## Ca2MnPt2 (Immm)
ML-GGA-PBEsol results
shear modulus: 36.4 GPa

## Lu2ZrN3 (P-3m1)
ML-r²SCAN results
shear modulus: 166 GPa

## NbCoNiIn (F-43m)
ML-GGA-PBEsol results
shear modulus: 62 GPa

## ZnIO4F (P2_1)
ML-r²SCAN+rVV10 results
shear modulus: 24.0 GPa

## Dy3AsS2 (C2/m)
ML-r²SCAN results
shear modulus: 58 GPa

## AgAu3Sc4O8 (R-3m)
ML-r²SCAN results
shear modulus: 41.7 GPa

## Cu2BeSiO4 (Pc)
ML-r²SCAN results
shear modulus: 56 GPa

## TiIr7Ga16 (P6_3/mmc)
ML-r²SCAN results
shear modulus: 47.7 GPa

## VN (vanadium mononitride) (Fm-3m)
ML-LDA results
shear modulus: 189 GPa

## ZnF2·4H2O (Pca21)
ML-r²SCAN+rVV10 results
shear modulus: 14.4 GPa

## SrSmInTeS3 (Pnma)
ML-r²SCAN+rVV10 results
shear modulus: 25.9 GPa

## Pt4Cu7 (Cm)
ML-r²SCAN results
shear modulus: 62 GPa

## WFe2Ni5 (I4/mmm)
ML-r²SCAN results
shear modulus: 99 GPa

## Li3Y3HfS8 (R-3m)
ML-r²SCAN results
shear modulus: 29.5 GPa

## Hf4V7Bi2As3 (I4/mcm)
ML-GGA-PBEsol results
shear modulus: 66 GPa

## Mn5Rh6Sb (C2/m)
ML-r²SCAN results
shear modulus: 88 GPa

## Ca3CoFeO6 (C2/c)
ML-r²SCAN+U results
shear modulus: 70 GPa

## AgAuRu2Se5 (Cm)
ML-r²SCAN+rVV10 results
shear modulus: 25.0 GPa

## Rb6Br5 (C2/m)
ML-r²SCAN+rVV10 results
shear modulus: 5.4 GPa

## Na18ZrTiSe6O7 (P-3m1)
ML-r²SCAN+rVV10 results
shear modulus: 25.4 GPa

## Sc5In2Pb2 (Cmce)
ML-r²SCAN results
shear modulus: 34.5 GPa

## La5Co2Sn (I4/mcm)
ML-r²SCAN results
shear modulus: 13.5 GPa

## ScCu3Pd2Au2 (I4/mmm)
ML-r²SCAN results
shear modulus: 49 GPa

## Hg4Te2SeS (P2_1/m)
ML-r²SCAN+rVV10 results
shear modulus: 11.1 GPa

## Fe5Al3Ge2 (Cmcm)
ML-r²SCAN results
shear modulus: 72 GPa

## Pb7Sn8NbTe16 (Cm)
ML-r²SCAN results
shear modulus: 19.1 GPa

## Ti13Rh3 (Amm2)
ML-r²SCAN results
shear modulus: 48.8 GPa

## Tb(HCO2)3 (R3m)
ML-r²SCAN results
shear modulus: 40.5 GPa

## Sr5Ca35In28Ge4 (P4_2/mcm)
ML-r²SCAN results
shear modulus: 24.7 GPa

## LaPd4Si (Cmmm)
ML-LDA results
shear modulus: 54 GPa

## BaCa4LaNb2Si2 (P2_1/m)
ML-r²SCAN results
shear modulus: 16.6 GPa

## BiTi4Te8 (R-3)
ML-r²SCAN+U results
shear modulus: 24.6 GPa